These calculated values have been blurred a little, so none is exact

[approximate HSE06] 4H-SiC, C–N complex (C_Si–N_i) (remark: C_Si–N_i(+1) can rearrange into a lower defect; the host may rearrange around C_Si–N_i(+1); C_Si–N_i(0) can rearrange into a lower defect; C_Si–N_i can rearrange into a lower defect): (+/0) charge transition level below the CBM = 1.51 eV
[approximate r2SCAN] Si3N4 (P63/m), Br migration by the interstitial mechanism, β-phase, charge +1: migration barrier height along [0 0 1] = 0.14 eV